GdLuSi14Ir6 in C222, no. 21 | ML-DFT-r2SCAN | maximum local magnetic moment 7.2 Bohr magnetons